Estimates, from a fitted model

Columns: ML-estimated band gap [eV]; ML-estimated average atomic volume [Å³]
La2Zr0.9Hf0.1S5 (space group Pnma, No. 62) is 1.91 21.8
Dy2Se3 is 1.82 25.4
Mg2SbN3 is 2.76 13.39
Zn0.7Cd0.3O is 2.67 13.04
Zr0.2Ti0.8S2 is 0.76 19.82
Cu2Al4Ba3Cl22 is 3.34 26.6
Sn2Cu3CoTeO8 is 1.57 12.77
CuCr2Sc2Ce2S10 is 1.01 19.72
Ba3TlS4Cl is 2.70 29.4
CuGa0.31Cr0.69O2 is 2.93 10.96
Li3FeP2O8 (space group P-1) is 2.67 10.44
Pd0.85Pt0.15S2 is 0.66 18.65
RbErZnTe3 is 1.76 33.7
SmZnAs0.15P0.85O is 1.96 17.40
Bi0.8Ge3.2Te3 is 0.46 27.8
K0.25Ag0.75InSn2S6 is 1.73 23.4